Q: What does ML-r2SCAN meta-GGA give for MgPd₂Si (No. 62)?
A: The imaginary part of the dielectric function at 633 nm is 17.0.

Task: estimate the ML-r2SCAN meta-GGA result for FeRh7 (Fm-3m).
Answer: imaginary part of the dielectric function at 633 nm 32.3

Q: What does ML-r2SCAN meta-GGA give for In₂Ga₄FeCo₂Rh₇ (No. 12)?
A: The imaginary part of the dielectric function at 633 nm is 22.1.

Task: estimate the ML-r2SCAN meta-GGA result for YOs₂Ge₃ (No. 63).
Answer: imaginary part of the dielectric function at 633 nm 14.4

Task: estimate the ML-r2SCAN meta-GGA result for Y₂Zn₃Si (No. 69).
Answer: imaginary part of the dielectric function at 633 nm 13.0

Task: estimate the ML-r2SCAN meta-GGA result for Sc₃Au₄Ga₇ (No. 12).
Answer: imaginary part of the dielectric function at 633 nm 25.8

Task: estimate the ML-r2SCAN meta-GGA result for Sr₃RhPt₂Zn₃ (No. 189).
Answer: imaginary part of the dielectric function at 633 nm 15.7

Task: estimate the ML-r2SCAN meta-GGA result for Sn6TiIn5 (Cmmm).
Answer: imaginary part of the dielectric function at 633 nm 32.2

Q: What does ML-r2SCAN meta-GGA give for MgFeMn₄Al₂ (No. 123)?
A: The imaginary part of the dielectric function at 633 nm is 19.5.

Q: What does ML-r2SCAN meta-GGA give for SrCu₈Sb₄ (No. 87)?
A: The imaginary part of the dielectric function at 633 nm is 19.6.

Task: estimate the ML-r2SCAN meta-GGA result for Cu₄Ni₂Ge₃ (No. 129).
Answer: imaginary part of the dielectric function at 633 nm 15.1

Task: estimate the ML-r2SCAN meta-GGA result for Fe6Ga2B (P63mc).
Answer: imaginary part of the dielectric function at 633 nm 20.3

Q: What does ML-r2SCAN meta-GGA give for Sr₂Ga₃Te (No. 8)?
A: The imaginary part of the dielectric function at 633 nm is 15.7.

Task: estimate the ML-r2SCAN meta-GGA result for TaZr₂GaC (No. 67).
Answer: imaginary part of the dielectric function at 633 nm 18.5

Task: estimate the ML-r2SCAN meta-GGA result for ZrPdO2 (Cmcm).
Answer: imaginary part of the dielectric function at 633 nm 6.4

Task: estimate the ML-r2SCAN+rVV10 result for Cu₂IrTe₃ (No. 12).
Answer: imaginary part of the dielectric function at 633 nm 13.0

Q: What does ML-r2SCAN meta-GGA give for Ba₃PdZn (No. 11)?
A: The imaginary part of the dielectric function at 633 nm is 9.9.

Q: What does ML-r2SCAN meta-GGA give for Ba₃Br₃Ga₂ (No. 38)?
A: The imaginary part of the dielectric function at 633 nm is 7.4.

Task: estimate the ML-r2SCAN meta-GGA result for Y₂Ti₂₆Co₃Rh₂ (No. 12).
Answer: imaginary part of the dielectric function at 633 nm 23.9

Q: What does ML-r2SCAN meta-GGA give for Lu₂Pt₃Cr₄Si (No. 115)?
A: The imaginary part of the dielectric function at 633 nm is 20.4.

Q: What does ML-r2SCAN meta-GGA give for HoPt3 (Pm-3m)?
A: The imaginary part of the dielectric function at 633 nm is 18.7.

Q: What does ML-r2SCAN meta-GGA give for RhPdSn2 (Pmc21)?
A: The imaginary part of the dielectric function at 633 nm is 20.4.

Q: What does ML-r2SCAN meta-GGA give for DyCoC₂ (No. 38)?
A: The imaginary part of the dielectric function at 633 nm is 10.7.

Task: estimate the ML-r2SCAN meta-GGA result for La₂Cu₃AuAl₄ (No. 115).
Answer: imaginary part of the dielectric function at 633 nm 14.9

Q: What does ML-r2SCAN meta-GGA give for Y₃Ni₇Ga₂ (No. 166)?
A: The imaginary part of the dielectric function at 633 nm is 19.0.

Task: estimate the ML-r2SCAN meta-GGA result for YNi₃B (No. 74).
Answer: imaginary part of the dielectric function at 633 nm 21.4

Q: What does ML-r2SCAN meta-GGA give for Sc₆Mg₇ (No. 166)?
A: The imaginary part of the dielectric function at 633 nm is 11.3.

Q: What does ML-r2SCAN meta-GGA give for Ti₃V₃Pd₂ (No. 25)?
A: The imaginary part of the dielectric function at 633 nm is 28.6.

Q: What does ML-r2SCAN meta-GGA give for Sc₃Zr₃CuTe₂ (No. 189)?
A: The imaginary part of the dielectric function at 633 nm is 18.6.

Q: What does ML-r2SCAN meta-GGA give for Co₅AuBi₄ (No. 79)?
A: The imaginary part of the dielectric function at 633 nm is 23.5.

Q: What does ML-r2SCAN meta-GGA give for CoRh₂Ge₄ (No. 12)?
A: The imaginary part of the dielectric function at 633 nm is 19.6.

Q: What does ML-r2SCAN meta-GGA give for EuPtIn₄ (No. 180)?
A: The imaginary part of the dielectric function at 633 nm is 26.9.